Rough figures, taken from calculations and perturbed at random

We ran approximate HSE06 on hafnium on the aluminum site next to a Mg_Al substitution in wurtzite AlN and found that its thermodynamic charge transition level (+1/0) from the valence band is 0.52 eV.

When N on the O site next to a H atom at an interstitial site in alpha-Al2O3 (R-3c) is calculated with approximate HSE06, the transition level above valence band (0/-2) is 7.2 eV.